{"compound": "Ba6K5AsH2O12", "space_group": "Cc", "method": "ML-DFT (r2SCAN)", "electron effective mass m* [m0]": 1.1}
{"compound": "InK2WBr8", "space_group": "P2/m", "method": "ML-r2SCAN+rVV10", "electron effective mass m* [m0]": 1.3}
{"compound": "CeAgCs2OCl5", "space_group": "I4mm", "method": "ML-DFT (r2SCAN)", "electron effective mass m* [m0]": 42}
{"compound": "YLa3Cs4O8", "space_group": "R-3m", "method": "ML-DFT (r2SCAN)", "electron effective mass m* [m0]": 0.6}